Estimates, from a fitted model

# ML-estimated energy gap [electronvolts]; ML-estimated formation enthalpy [eV/at.]; ML-estimated total thermal conductivity [W/(m K)]; ML-estimated compression modulus [GPa]
CsSnCl2.96Br0.04 | 2.70, -1.6, 0.75, 21
Zn1.88Ni0.12SiO4 (No. 62) | 5.27, -2.4, 4.85, 130
BaSc2C2 (No. 164) | 1.07, -0.46, 5.9, 65
BeMo3S4 | 1.31, -0.8, 5.4, 110
Cu1.95Zn0.9K0.2Sn0.96Se4 | 1.07, -0.52, 2.30, 56
AgCu0.01Bi1.99I7 | 1.67, -0.38, 0.285, 16
ErTe2H5O8 | 4.22, -1.5, 1.01, 36
Rb2NaEuCl6 | 3.05, -2.3, 1.16, 21
Fe2BP2.9As0.1O12 | 3.44, -2.3, 4.65, 69
YN10 | 4.56, 0.20, 3.15, 25
Na2HgSe2 | 1.78, -0.8, 0.79, 28
BaPt(IO3)4 (No. 1) | 2.37, -0.75, 1.23, 34
Fe1.92Mg0.08W3S8 | 0.74, -0.72, 6.5, 78
LaCo0.51Nb0.49O3 | 1.65, -3.1, 2.01, 150
HgSbTe (P4/nmm) | 0.46, -0.11, 0.98, 31
Cs2AgBi0.4Cr0.6Br6 | 1.93, -1.3, 0.290, 22
BaZrSe1.04S1.96 | 1.65, -2.0, 1.32, 66
La1.2Y0.8O3 | 5.35, -3.8, 3.21, 130
Ge0.15TeSn0.85 | 0.28, -0.30, 1.32, 36
Cu3SiAgS4 | 2.43, -0.46, 0.56, 80
Li0.3Na0.7TaO3 | 4.14, -2.9, 2.62, 150
EuTlBr3 | 2.48, -1.8, 0.59, 20
KRhS2 | 1.45, -0.9, 4.53, 72
AgIn0.9Al0.1TeSe | 1.19, -0.39, 0.63, 41
Hg3I2O2 | 2.21, -0.48, 0.63, 34
CuB0.27Ga0.73O1.9Se0.1 | 2.27, -1.6, 1.88, 130
Hg0.6Zn0.4Cr2Se4 | 0.84, -0.67, 1.76, 77
AgHgSbSe3 | 1.20, -0.22, 0.306, 31
GdSeF (No. 129) | 2.36, -3.1, 2.78, 100
Cu1.8Te0.2S0.8 | 1.71, -0.22, 1.30, 80
CdAg2SiSe4 | 2.01, -0.43, 0.430, 52
Y2.94Sc0.06NTe3 | 1.31, -1.7, 1.65, 50